Estimates, from a fitted model

Columns: ML-estimated band gap [eV]; ML-estimated atomic volume [Å³]; ML-estimated thermal conductivity [W/(m K)]
YZn<sub>2</sub>BiAs<sub>2</sub>O<sub>10</sub> 3.4, 13.36, 1.4
AlAgGe<sub>2</sub>Se<sub>4</sub>O<sub>2</sub> 2.6, 23.0, 0.8
Ga<sub>1.89</sub>Cu<sub>0.11</sub>S<sub>2.9</sub> 2.6, 21.3, 2.9
In1.7Cu0.2S2.8 1.7, 22.6, 2.0
Sc<sub>0.04</sub>Ho<sub>1.96</sub>O<sub>3</sub> 5.4, 14.80, 7.3
K<sub>0.1</sub>Cs<sub>0.9</sub>ScSe<sub>2</sub>O<sub>6</sub> [Pnma] 5.2, 17.04, 1.5
K<sub>0.5</sub>Na<sub>0.5</sub>YMo<sub>2</sub>O<sub>8</sub> 3.8, 13.79, 2.7
Tl<sub>2</sub>Zn(GeSe<sub>3</sub>)<sub>2</sub> 1.8, 27.3, 0.50
K<sub>2</sub>V<sub>1.98</sub>P<sub>0.02</sub>CoO<sub>7</sub> 1.9, 15.96, 1.7
GeSi<sub>0.06</sub>B<sub>2.94</sub> [Imma] 2.0, 10.89, 24
K5Na2Fe3W6Se26 1.2, 27.4, 1.0
In<sub>1.9</sub>Ga<sub>0.1</sub>O<sub>3</sub> 3.4, 12.72, 7.9